Pu3Ag2GePd4Au (I-4m2) / ML-DFT-r2SCAN / LSPR quality factor −ε′/ε″ (λ = 633 nm): 0.10
intermetallic TiNb3V6Pd18 (R-3m) / ML-DFT-r2SCAN / degree of spin polarization of the current: -8 %